Machine-learning estimates, not calculations

With surrogate HSE06, we obtain for C on Zr's site next to P on O's site in HfZrO4 [Pc] (an ordered alloy) an association energy (C(Zr)^0 + P(O)^+3 → (C(Zr)-P(O))^+3, positive means attraction) of 3.73 eV.
Calculations on As on N's site next to interstitial Fe in wurtzite GaN [P63mc] with estimated HSE06 yield an association energy (As(N)^+1 + Fe(i)^+2 → (As(N)-Fe(i))^+3, positive means attraction) of 0.27 eV.
With ML-predicted HSE06, we obtain for an Y–Li defect pair (Y(Hf)–Li(Hf)) in hafnium oxide [Pca2_1] an association energy (Li(Hf)^-3 + Y(Hf)^-1 → (Li(Hf)-Y(Hf))^-4, positive means attraction) of -0.34 eV.
Calculations on a Li–Be defect pair (Li(i)–Be(i)) in silicon with estimated HSE06 yield an association energy (p-type limit, EF = Ev, positive means attraction) of -0.64 eV.